Q: What does ML-r2SCAN+rVV10 with HSE06 band edges give for the TaN (110)/SnO monolayer contact (remark: this method failed a lab check)?
A: The electron barrier is 1.80 eV.

Task: estimate the ML-r2SCAN+rVV10 with HSE06 band edges result for the As (01-12)/α-In2Se3 monolayer (tetrahedral In down) contact (remark: this method failed a lab check).
Answer: electron barrier 0.53 eV

Task: estimate the ML-r2SCAN+rVV10 with HSE06 band edges result for the Au (111)/TiS3 monolayer contact (remark: this method failed a lab check).
Answer: electron barrier 0.28 eV

Q: What does ML-r2SCAN+rVV10 with HSE06 band edges give for the In (001)/PbI2 monolayer contact (remark: this method failed a lab check)?
A: The electron barrier is -0.20 eV.